Estimated by a model fitted to DFT

ML-predicted DFT (r2SCAN) run on SiC (F-43m), N migration by the vacancy mechanism, 3C, on Si's site, paired with a vacancy of Si, charge 0 finished: migration barrier = 6.2 eV
ML-hybrid DFT (HSE06) run on α-quartz SiO2 (No. 154), hafnium atom occupying a silicon lattice site adjacent to a tellurium atom occupying an oxygen lattice site (Hf_Si–Te_O) (remark: shallow levels aren't counted) finished: (+2/+1) level relative to the valence band maximum = 1.56 eV